* a-Ca21.4Ti11.7Al5.5La3.4O58.1: ML-r²SCAN+rVV10 (remark: a learned potential made the glass) Young's modulus E 85 GPa
* Ag2PtPd2 in R-3m, rhombohedral: ML-r²SCAN, quasi-harmonic to first order average linear CTE at room temperature (r2SCAN) 14.1 ppm/K
* film of PtSn on InAlP2(001): ML-r2SCAN meta-GGA specific interface energy γi 0.79 J/m2
* a-Al27.1Y8.2Ti3.9O60.8: ML-r²SCAN+rVV10 (remark: a learned potential made the glass) density 3.76 g/cm^3
* Mg3AcSb3 in P-1, triclinic: ML-r²SCAN+rVV10 elastic shear modulus 23.1 GPa
* Cd3TeO5 in P21: ML-r²SCAN+rVV10 E_f -1.24 eV atom⁻¹
* Ba0.5Pb0.5Sn0.5Ti0.5O3/YLuO3 on CsNbO3(001): an ML model of a dielectric-dependent hybrid with spin–orbit coupling (remark: this method failed a lab check) valence band offset (first layer relative to the second layer) -0.07 eV
* CaSnO3/Ba0.5Pb0.5ZrO3 on PrScO3(001): an ML model of a dielectric-dependent hybrid with spin–orbit coupling (remark: this method failed a lab check) valence band offset (first layer relative to the second layer) -1.33 eV